Rough figures, taken from calculations and perturbed at random

When the C_O-Ti_Hf pair in HfZrO4 in Pc (an ordered alloy) is calculated with approximate HSE06 (remark: some electrons of C_O–Ti_Hf(-3) may be the host's own), the binding energy of the complex formed via C_O(-2) + Ti_Hf(-1) → C_O–Ti_Hf(-3) is -0.41 eV. We ran approximate HSE06 on Si at a site normally held by Zr paired with the Cl_O substitutional defect at nearest-neighbour distance in monoclinic ZrO2 (remark: the host may rearrange around Cl_O–Si_Zr(+3)) and found that its transition level above valence band (+3/+1) is 0.3 eV. We ran approximate HSE06 on Al on In's site next to N on O's site in bixbyite In2O3 in Ia-3 (remark: the host may rearrange around Al_In–N_O(+4)) and found that its binding energy (attraction positive) for Al_In(0) + N_O(+4) → Al_In–N_O(+4) is 0.4 eV. We ran approximate HSE06 on the first-neighbour pair formed by substitutional Ti on the Si site and a vacant Si site in 4H-SiC (remark: Ti_Si–v_Si(-4) may not be converged; Ti_Si–v_Si can rearrange into a lower defect) and found that its -3/-4 level, VBM-referenced is 3.37 eV. We ran approximate r2SCAN on Ti in interstitial configuration carrying total charge +2 in zinc-blende InP (unpaired electrons: 2) and found that its long-range migration barrier (in all three dimensions) is 0.97 eV. We ran approximate HSE06 on yttrium in place of one aluminum atom beside a Li_Al substitution in wurtzite AlN in P63mc and found that its E(-1/-2) − E_VBM is 2.14 eV. When a single Zn atom replacing Ga directly beside the S-on-P substitution in zinc-blende GaP in F-43m is calculated with approximate HSE06, the complex binding energy for total charge 0 is 0.3 eV. When a single Si atom replacing Hf adjacent to Sc occupying one Hf site in monoclinic HfO2 in P21/c is calculated with approximate HSE06, the (-1/-2) level measured from the valence band maximum is 4.63 eV.